Approximate values from a learned model for possibly hypothetical materials (not calculations)

When a single Au ↔ In site swap in Ti3Au4In (P4/mmm) (charge: 0) is calculated with ML-r2SCAN meta-GGA, the total energy change on exchanging the positions of two nearby atoms is 0.28 eV.

When monolayer SnO on Cu(111) is calculated with ML-r2SCAN+rVV10, the work per unit area to rigidly separate the interface is 1.25 J m-2.

When P63/mmc AuSn(10-11) on I41/amd BaCu2O2(100) is calculated with ML-r2SCAN+rVV10 with HSE06 band edges (remark: this method failed a lab check), the Schottky barrier to the conduction band is 1.33 eV.

We ran ML-r2SCAN meta-GGA on LiCoCrO4 (Imma) and found that its K_0 is 159 GPa.

We ran ML-r2SCAN+rVV10 with HSE06 band edges on the LaOCl (001)/hexagonal CdSe (10-10) heterointerface and found that its band offset VBM(LaOCl) − VBM(CdSe) is -1.86 eV.

When TmZrSb (I4/mmm) is calculated with ML-r2SCAN+rVV10, the G is 45.6 GPa.

We ran ML-RPBE on the (20-1) facet of Y2Au2In3 (C2/m) and found that its E_ads(H) from RPBE is -0.08 eV.

We ran ML-r2SCAN meta-GGA on amorphous Ga0.64Sn0.24Si0.09Ge0.03O1.68 (remark: a learned potential made the glass) and found that its static dielectric constant ε_0 is 11.4.

When La2Si2GeN5F3 (C2221) is calculated with ML-HSE06 hybrid DFT, the estimated E_g is 4.41 eV.

When As2SeS2 (P21/c) is calculated with ML-HSE06 hybrid DFT, the high-frequency relative permittivity is 7.91.

When amorphous Ge0.11Te0.36S0.53 is calculated with ML-r2SCAN with HSE06's shift (remark: a learned potential made the glass; this method failed a lab check), the estimated Tauc-plot optical bandgap is 0.97 eV.

We ran ML-HSE06 hybrid DFT on a neutral O vacancy in AgVGeO5 (C2/c) (O-rich) and found that its formation enthalpy is 2.51 eV.

When amorphous As50S36Se14 is calculated with an ML model of a learned potential, the dens. is 3.53 g/cm^3.

When the amorphous SiO2/HfO2 interface modified by a layer of radium oxide is calculated with ML-r2SCAN meta-GGA (remark: a learned potential made the glass; this method failed a lab check; the HfO2 is largely crystalline), the threshold voltage shift ΔV_th is -1.120 V.

We ran ML-DFT (PBEsol) on Hf3Ta2N4 (P63/mmc) and found that its E_form is -1.53 eV per atom.

When AgAlTeO (Cc) is calculated with ML-r2SCAN and r2SCAN+rVV10, the high-frequency relative permittivity is 6.43.